Surrogate-model predictions

{"compound": "P63mc BeO(0001)A on C2/c ZnSiO3(100)", "method": "ML-predicted r2SCAN+rVV10", "work of separation W_sep [J m⁻²]": 1.79}
{"compound": "lithium (110)–molybdenum diboride (01−12) interface", "method": "ML-predicted r2SCAN+rVV10", "remark": "this method has passed no lab check, and failed one on pairs that react", "work of separation W_sep [J m⁻²]": 2.98}
{"compound": "P-6m2 TaN(11-20) on P-3m1 Ba5Ta4O15(0001)", "method": "ML-predicted r2SCAN+rVV10", "remark": "this method failed a lab check: work of separation", "work of separation W_sep [J m⁻²]": 2.03}
{"compound": "Fm-3m Cu(100) on P4/nmm LaOF(100)", "method": "ML-predicted r2SCAN+rVV10", "remark": "this method failed a lab check: work of separation", "work of separation W_sep [J m⁻²]": 0.75}
{"compound": "Mo2GaC (10-10)/copper (110) junction", "method": "ML-predicted r2SCAN+rVV10", "work of separation W_sep [J m⁻²]": 2.19}
{"compound": "Y3Ge5 (001)/aluminum diboride (10-11) junction", "method": "ML-predicted r2SCAN+rVV10", "work of separation W_sep [J m⁻²]": 1.79}
{"compound": "titanium disilicide (111) [Fddd]/sodium (110) junction", "method": "ML-predicted r2SCAN+rVV10", "work of separation W_sep [J m⁻²]": 1.2}
{"compound": "molybdenum monoboride (001)/cubic germanium telluride (110) junction", "method": "ML-predicted r2SCAN+rVV10", "remark": "this method failed a lab check: work of separation", "work of separation W_sep [J m⁻²]": 1.63}